## β-Al1.25Ga0.75O3/β-In0.25Ga1.75O3 on β-Al0.75In0.25GaO3(001)
an ML model of a dielectric-dependent hybrid + spin-orbit coupling results
remark: this method failed a lab check
hole barrier from β-Al1.25Ga0.75O3 into β-In0.25Ga1.75O3: -0.20 eV

## KxNa1−xTaO3 (x = 0.5)/NaxAg1−xNbO3 (x = 0.5) heterojunction on a (001) SrZr0.25Ti0.75O3 substrate
an ML model of a dielectric-dependent hybrid + spin-orbit coupling results
remark: this method failed a lab check
hole barrier from K0.5Na0.5TaO3 into Na0.5Ag0.5NbO3: -0.83 eV

## KNbO3/Sr0.5Ca0.5Sn0.75Ge0.25O3 heterojunction on a (001) SrZr0.5Ti0.5O3 substrate
an ML model of a dielectric-dependent hybrid + spin-orbit coupling results
remark: this method failed a lab check
hole barrier from KNbO3 into Sr0.5Ca0.5Sn0.75Ge0.25O3: 0.64 eV

## β-Al1.5Ga0.5O3/β-Ga2O3 on β-Ga2O3(001)
an ML model of a dielectric-dependent hybrid + spin-orbit coupling results
remark: this method failed a lab check
hole barrier from β-Al1.5Ga0.5O3 into β-Ga2O3: -0.26 eV

## KSbO3/LaAlxY1−xO3 (x = 0.75) heterojunction on a (001) LaAlO3 substrate
an ML model of a dielectric-dependent hybrid + spin-orbit coupling results
remark: this method failed a lab check
hole barrier from KSbO3 into LaAl0.75Y0.25O3: -0.71 eV

## La0.5Bi0.5Sc0.5In0.5O3/CaSnO3 on PbHf0.75Sn0.25O3(001)
an ML model of a dielectric-dependent hybrid + spin-orbit coupling results
remark: this method failed a lab check
hole barrier from La0.5Bi0.5Sc0.5In0.5O3 into CaSnO3: 1.33 eV

## NaTaO3/LaScO3 heterojunction on a (001) SrTiO3 substrate
an ML model of a dielectric-dependent hybrid + spin-orbit coupling results
remark: this method failed a lab check
hole barrier from NaTaO3 into LaScO3: -0.36 eV

## La0.5Bi0.5Lu0.5Y0.5O3/LaAl0.25Sc0.75O3 on PrScO3(001)
an ML model of a dielectric-dependent hybrid + spin-orbit coupling results
remark: this method failed a lab check
hole barrier from La0.5Bi0.5Lu0.5Y0.5O3 into LaAl0.25Sc0.75O3: 0.88 eV

## β-(InxGa1−x)2O3 (x = 0.25)/β-(InxGa1−x)2O3 (x = 0.125) heterojunction on a (−201) β-AlGaO3 substrate
an ML model of a dielectric-dependent hybrid + spin-orbit coupling results
remark: this method failed a lab check
hole barrier from β-In0.5Ga1.5O3 into β-In0.25Ga1.75O3: 0.20 eV

## Ba0.5Pb0.5Sn0.5Ti0.5O3/La0.5Bi0.5LuO3 on CaZrO3(001)
an ML model of a dielectric-dependent hybrid + spin-orbit coupling results
remark: this method failed a lab check
hole barrier from Ba0.5Pb0.5Sn0.5Ti0.5O3 into La0.5Bi0.5LuO3: -0.75 eV

## KxAg1−xNbO3 (x = 0.5)/SrSnxTi1−xO3 (x = 0.5) heterojunction on a (001) SrTiO3 substrate
an ML model of a dielectric-dependent hybrid + spin-orbit coupling results
remark: this method failed a lab check
hole barrier from K0.5Ag0.5NbO3 into SrSn0.5Ti0.5O3: 0.87 eV

## KNbO3/SrHfO3 on PbSnO3(001)
an ML model of a dielectric-dependent hybrid + spin-orbit coupling results
remark: this method failed a lab check
hole barrier from KNbO3 into SrHfO3: 0.66 eV

## SrZrO3/BaxCa1−xHfO3 (x = 0.5) heterojunction on a (001) Ba0.5Sr0.5HfO3 substrate
an ML model of a dielectric-dependent hybrid + spin-orbit coupling results
remark: this method failed a lab check
hole barrier from SrZrO3 into Ba0.5Ca0.5HfO3: -0.01 eV

## β-AlGaO3/β-Al0.25In0.25Ga1.5O3 heterojunction on a (010) β-In0.25Ga1.75O3 substrate
an ML model of a dielectric-dependent hybrid + spin-orbit coupling results
remark: this method failed a lab check
hole barrier from β-AlGaO3 into β-Al0.25In0.25Ga1.5O3: 0.00 eV

## SrZrxTi1−xO3 (x = 0.25)/PbSnO3 heterojunction on a (001) KNbO3 substrate
an ML model of a dielectric-dependent hybrid + spin-orbit coupling results
remark: this method failed a lab check
hole barrier from SrZr0.25Ti0.75O3 into PbSnO3: -0.49 eV

## β-AlIn0.5Ga0.5O3/β-Al1.5Ga0.5O3 on β-Al0.75Ga1.25O3(−201)
an ML model of a dielectric-dependent hybrid + spin-orbit coupling results
remark: this method failed a lab check
hole barrier from β-AlIn0.5Ga0.5O3 into β-Al1.5Ga0.5O3: 0.72 eV